# Properties predicted by machine learning for real and hypothetical materials (not first-principles results)

* orthorhombic BaSiO3(001) covered by cubic ZnSe(110): ML-r2SCAN+rVV10 with HSE06 band edges valence-band edge of ZnSe above that of BaSiO3 2.2 eV
* I-42d AgAlSe2(101) on F-43m BeTe(110): ML-r2SCAN+rVV10 with HSE06 band edges valence-band edge of AgAlSe2 above that of BeTe -0.7 eV
* zinc-blende AlSb(100) covered by tetragonal Sr4P2O(101), fit 2: ML-r2SCAN+rVV10 with HSE06 band edges valence-band edge of Sr4P2O above that of AlSb -0.5 eV
* tetragonal BaZnF4(101) covered by fluorite CaF2(111), fit 2: ML-r2SCAN+rVV10 with HSE06 band edges valence-band edge of CaF2 above that of BaZnF4 -0.3 eV
* hexagonal ZnS(10-10) covered by tetragonal MgSiAs2(101): ML-r2SCAN+rVV10 with HSE06 band edges valence-band edge of MgSiAs2 above that of ZnS 1.3 eV
* cubic SrZrO3(100) covered by orthorhombic CaTiO3(010): ML-r2SCAN+rVV10 with HSE06 band edges valence-band edge of CaTiO3 above that of SrZrO3 -0.2 eV
* cubic Si(100) covered by cubic LiBr(100), fit 4: ML-r2SCAN+rVV10 with HSE06 band edges valence-band edge of LiBr above that of Si -2.9 eV
* tetragonal CuInSe2(110) covered by rhombohedral KPrO2(10-14): ML-r2SCAN+rVV10 with HSE06 band edges (remark: 4f levels left out) valence-band edge of KPrO2 above that of CuInSe2 -1.3 eV
* rhombohedral Al4C3(0001) covered by orthorhombic Na2PtO2(001): ML-r2SCAN+rVV10 with HSE06 band edges valence-band edge of Na2PtO2 above that of Al4C3 -0.8 eV
* Fm-3m CaF2(110) on P21/c LaVO4(010): ML-r2SCAN+rVV10 with HSE06 band edges valence-band edge of CaF2 above that of LaVO4 -1.8 eV
* cubic ZrOS(110) covered by trigonal BaMg2Sb2(0001): ML-r2SCAN+rVV10 with HSE06 band edges valence-band edge of BaMg2Sb2 above that of ZrOS 2.4 eV
* cubic BeS(111)B covered by hexagonal WS2(0001), fit 2: ML-r2SCAN+rVV10 with HSE06 band edges valence-band edge of WS2 above that of BeS 0.3 eV
* rhombohedral RbNdO2(10-14) covered by cubic InSb(110): ML-r2SCAN+rVV10 with HSE06 band edges (remark: 4f levels left out) valence-band edge of InSb above that of RbNdO2 1.8 eV
* P2/c MgWO4(110) on R-3m Ge4As2Te7(0001): ML-r2SCAN+rVV10 with HSE06 band edges valence-band edge of MgWO4 above that of Ge4As2Te7 -4.1 eV
* hexagonal WSe2(0001) covered by grossite CaAl4O7(100): ML-r2SCAN+rVV10 with HSE06 band edges valence-band edge of CaAl4O7 above that of WSe2 -2.0 eV
* orthorhombic KCuO2(010) covered by orthorhombic Ca2Sn(001): ML-r2SCAN+rVV10 with HSE06 band edges valence-band edge of Ca2Sn above that of KCuO2 3.0 eV
* hexagonal MoSe2(0001) covered by cubic SrMnO3(100): ML-r2SCAN+rVV10 with HSE06 band edges valence-band edge of SrMnO3 above that of MoSe2 -1.1 eV
* cubic BeSe(100) covered by cubic Mg2Sn(111): ML-r2SCAN+rVV10 with HSE06 band edges valence-band edge of Mg2Sn above that of BeSe 1.9 eV
* trigonal SrMg2N2(10-11) covered by cubic CuI(110): ML-r2SCAN+rVV10 with HSE06 band edges valence-band edge of CuI above that of SrMg2N2 -0.6 eV
* cubic AlP(110) covered by orthorhombic Zn2SnO4(100) [spinel (110)]: ML-r2SCAN+rVV10 with HSE06 band edges valence-band edge of Zn2SnO4 above that of AlP -1.5 eV
* spinel ZnAl2S4(110) covered by rhombohedral MnTiO3(01-12): ML-r2SCAN+rVV10 with HSE06 band edges valence-band edge of MnTiO3 above that of ZnAl2S4 0.2 eV
* Fm-3m Li2S(110) on Pm-3m BaZrO3(100), fit 3: ML-r2SCAN+rVV10 with HSE06 band edges valence-band edge of Li2S above that of BaZrO3 1.4 eV
* P63/mmc BN(0001) on Fm-3m HoN(100), fit 2: ML-r2SCAN+rVV10 with HSE06 band edges (remark: 4f levels left out) valence-band edge of BN above that of HoN -3.2 eV
* F-43m InP(111)B on Pnma Ca2Sn(001): ML-r2SCAN+rVV10 with HSE06 band edges valence-band edge of InP above that of Ca2Sn -1.1 eV